{"formula": "ordered Cd₀.₂Zn₀.₈Se", "sg": "R3m", "case": "point defect Ga_Zn", "xc": "ML-DD-RSH-CAM", "remark": "further charges may be stable", "(+/0) charge transition level above the VBM [eV]": 2.51}
{"formula": "RuP₃", "sg": "P1̄", "case": "point defect Ge_P", "xc": "ML-r2SCAN with HSE06 band edges", "remark": "further charges may be stable", "(+/0) charge transition level above the VBM [eV]": 0.29}
{"formula": "Ca₃Ce₂ZrN₆", "sg": "C2/m", "case": "point defect Hᵢ", "xc": "ML-hybrid DFT (HSE06)", "remark": "further charges may be stable", "(+/0) charge transition level above the VBM [eV]": 1.87}
{"formula": "BaCO3", "sg": "Pmmn", "case": "F on O's site", "xc": "ML-r2SCAN with HSE06 band edges", "remark": "further charges may be stable", "(+/0) charge transition level above the VBM [eV]": 3.54}
{"formula": "La₂MgNb₂CrO₁₂", "sg": "I4₁/a", "case": "point defect Vac_Nb", "xc": "ML-r2SCAN+rVV10 with HSE06 band edges", "remark": "further charges may be stable", "(+/0) charge transition level above the VBM [eV]": 1.51}
{"formula": "SrCu₂GeS₄", "sg": "P3₂21", "case": "point defect Hᵢ", "xc": "ML-r2SCAN with HSE06 band edges", "remark": "further charges may be stable", "(+/0) charge transition level above the VBM [eV]": 0.95}
{"formula": "Sr₃GeO₅", "sg": "P4/ncc", "case": "point defect Pt_Sr", "xc": "ML-hybrid DFT (HSE06)", "remark": "further charges may be stable", "(+/0) charge transition level above the VBM [eV]": 1.16}
{"formula": "LiGaSeS", "sg": "I2₁2₁2₁", "case": "point defect Zn_Li", "xc": "ML-hybrid DFT (HSE06)", "remark": "further charges may be stable", "(+/0) charge transition level above the VBM [eV]": 3.19}